Estimated by a model fitted to DFT

Calculations on the Y_Al-Cl_i pair in alpha-Al2O3 with ML-predicted HSE06 (remark: shallow levels aren't counted) yield a thermodynamic +3/+2 level above the valence band of 0 eV. With surrogate HSE06, we obtain for Te on the N sublattice and a single P atom replacing Si side by side in β-Si3N4 (remark: shallow levels aren't counted) a thermodynamic charge transition level (-1/-2) from the valence band of 4.46 eV. With ML-HSE06, we obtain for Ge at a Ga site next to Ni substituting for Ga in β-Ga2O3 (remark: shallow levels aren't counted) a +1/0 level relative to the VBM of 1.12 eV. With surrogate HSE06, we obtain for N at a C site paired with a Cu interstitial in C (Fd-3m) (remark: shallow levels aren't counted) a position of the 0/-1 level above the VBM of 5.1 eV.